* Hf₂Si–InGaP₂ (001) interface: ML-r2SCAN interface energy 0.15 J/m²
* CuAl2 on Ge(110): ML-r2SCAN interface energy 0.89 J/m²
* HfGa₂–InGaAs₂ (001) interface: ML-r2SCAN interface energy 0.68 J/m²
* Sc₃FeC₄–4H-SiC (0001̄) interface: ML-r2SCAN interface energy 1.60 J/m²
* Fe–AlP (110) interface: ML-r2SCAN interface energy 3.65 J/m²
* VPt₃–CdSe (101̄0) interface: ML-r2SCAN interface energy 1.06 J/m²
* PtSn₂–Ga₂AsP (110) interface: ML-r2SCAN interface energy 0.83 J/m²
* NbO on InGaP2(001): ML-r2SCAN interface energy -0.41 J/m²